# ML estimates for materials that may not exist

Formula, Symmetry, Theory, Energy of formation [eV/atom]
CuCs2H2I, P4/mmm, ML-r²SCAN+rVV10, -0.6
Nb6Mo5Zn, Immm, ML-r²SCAN, -0.1
La4Pd5CSe10S, Cmmm, ML-r²SCAN, -1.2
Ta2ON2, Pnma, ML-r²SCAN, -1.7
TcAuBaRbCl, Cmc21, ML-r²SCAN, -0.9
Ba2SrAl2As4, P4/m, ML-r²SCAN+rVV10, -1.1
InICl2, Fddd, ML-r²SCAN+rVV10, -1.1
ZnZr4P7, P6/mmm, ML-r²SCAN, -1.0